Estimates, from a fitted model

# ML-estimated elastic constant C33 [gigapascals]; ML-estimated bulk modulus [GPa]; ML-estimated θ_D [kelvins]; ML-estimated volume per atom [Å³/atom]; ML-estimated formation enthalpy [eV/atom]
Re0.32W0.68O3, 240, 132, 360, 13.73, -1.98
HoB2Ir2N, 380, 257, 330, 12.26, -0.81
BaBi2S4, 68, 31.0, 190, 27.3, -0.92
TeP, 41, 25.8, 190, 26.3, 0.02
NdSi2Ni2C, 240, 147, 440, 14.08, -0.61
BaI0.3Br0.7F (space group P4/nmm), 42, 39.8, 210, 26.2, -3.40
P8Te3, 42, 28.1, 220, 23.5, -0.04
KCdBr3, 35, 20.2, 150, 30.3, -1.48
KNiBr3, 42, 19.5, 160, 27.5, -1.24
KLiSeO4, 56, 28.0, 310, 15.48, -1.65
Ca3Rh2F12, 100, 57, 360, 13.70, -3.06
Ru0.92Ir0.08, 608, 322, 520, 13.65, 0.01
F (space group P63/mmc), 11, 3.87, 160, 15.11, -0.22
Ni0.99Rh0.01, 280, 189, 470, 10.95, -0.01
Mo5GeB2, 400, 272, 480, 12.71, -0.36
Tl3SbSe3 (space group R3m), 31, 19.2, 110, 29.5, -0.35
Yb3Ti, 46, 24.7, 140, 32.5, 0.00
YCo2B2C, 280, 192, 530, 10.87, -0.49
SrGa2F8, 100, 52, 330, 13.27, -3.29